ML-PBEsol gives MnRu3Al2 (#65) a net moment of 0.000 μB/atom.
ML-HSE06+D3 predicts that BSF (#29) has a net moment of 0.000 μB/atom.
ML-r²SCAN+rVV10 gives Sc2Ga7Fe8 (#6) a net moment of 0.735 μB/atom.
ML-r²SCAN gives Na2CaHfO4 (P2/m) a net moment of 0.000 μB/atom.
ML-r²SCAN+rVV10 gives CsNa3Cd4Cl12 (Im-3) a net moment of 0.000 μB/atom.
ML-rev-vdW-DF2 gives strontium zinc oxysulfide (#160) a net moment of 0.000 μB/atom.
ML-r²SCAN predicts that Mg15BaS16 (#35) has a net moment of 0.000 μB/atom.
ML-r²SCAN predicts that Mg2Sc3N5 (#65) has a net moment of 0.001 μB/atom.
ML-PBEsol gives Cs4CrAgSn3Se10 (P-1) a net moment of 0.000 μB/atom.
ML-r²SCAN+rVV10 gives ScZrIr (#74) a net moment of 0.000 μB/atom.
ML-r²SCAN predicts that Fe8Pd (#4) has a net moment of 2.340 μB/atom.
ML-r²SCAN+U predicts that SbCo2Mo2O10H3 (#12) has a net moment of 0.001 μB/atom.
ML-r²SCAN gives Sc5Ga3 (#140) a net moment of 0.008 μB/atom.
ML-r²SCAN predicts that Eu2SiO4(SnO3) (#2) has a net moment of 1.088 μB/atom.
ML-r²SCAN gives Sc2Nb5Ga3Al20 (#65) a net moment of 0.000 μB/atom.
ML-r²SCAN gives Cu3AgSi (#139) a net moment of 0.000 μB/atom.